Estimates, from a fitted model

For each compound: ML-estimated Debye temperature [K]; ML-estimated incompressibility [GPa]
P63/mmc DyOs2, 267 220
Be$_{2}$SnO$_{4}$, 670 190
KAg (P4/mmm, No. 123), 144 14
Nb$_{0.92}$Hf$_{0.08}$, 250 170
MnH₄AlO₂F₅, 474 57
Sc$_{2}$CoGa$_{8}$, 354 90
MgPdAs, 248 100
Li$_{0.9}$H$_{0.1}$, 344 14
Si$_{3}$Ni$_{2}$B$_{2}$N$_{3}$, 681 190
Ta$_{2}$V$_{3.02}$Si$_{0.98}$, 407 210
dibromine monoxide (Br$_{2}$O), 137 11
Mo0.948Al0.8968Tl0.0572Si1.098, 547 170
Mo$_{0.21}$Ti$_{0.876}$Fe$_{1.7992}$W$_{0.1148}$, 469 200
NdSi₀.₇₉In₁.₂₁, 264 69
SrZn$_{3}$Ru$_{4}$O$_{12}$, 489 210